# Estimates from a network trained on simulations for materials that may not exist

## Ta2Co/InP(110) interface
ML-r²SCAN with HSE06 band edges results
remark: this method failed a lab check
hole barrier: 1.0 eV

## YB12 on Ge(110)
ML-r²SCAN with HSE06 band edges results
remark: this method failed a lab check
hole barrier: 0.2 eV

## MoNi4/AlAs(110) interface
ML-r²SCAN with HSE06 band edges results
remark: this method failed a lab check
hole barrier: 1.2 eV

## TiPdGe on ZnSe(001)
ML-r²SCAN with HSE06 band edges results
remark: this method failed a lab check
hole barrier: 1.3 eV

## BaGe/AlN(10-10) interface
ML-r²SCAN with HSE06 band edges results
remark: this method failed a lab check
hole barrier: 3.2 eV

## RhPb on BP(001)
ML-r²SCAN with HSE06 band edges results
remark: this method failed a lab check
hole barrier: 0.6 eV

## Mo2C/AlN(000-1) interface
ML-r²SCAN with HSE06 band edges results
remark: this method failed a lab check
hole barrier: 3.0 eV

## NbCrN/Ge(111) interface
ML-r²SCAN with HSE06 band edges results
remark: this method failed a lab check
hole barrier: 0.1 eV